Machine-learning estimates, not calculations

Formula, Space group, Case, Theory, Remark, Result
alpha-quartz silica, "P3221, #154", Ga–Re complex (Ga_{Si}–Re_{Si}), estimated HSE06 hybrid DFT, shallow levels aren't counted, transition level below conduction band (+1/0) 5.16 eV
rhombohedral lanthanum aluminate, -, Ag–S complex (Ag_{Al}–S_{O}), estimated HSE06 hybrid DFT, shallow levels aren't counted, transition level below conduction band (0/-2) 3.32 eV